sodium hexatitanate (Na₂Ti₆O₁₃) [No. 12] by ML-r2SCANh, of the electrons alone, at long wavelengths => refractive index anisotropy (Δn) 0.20
NaTbS₂ [No. 166] by ML-r2SCAN+rVV10 and HSE06 => refractive index anisotropy (Δn) 0.25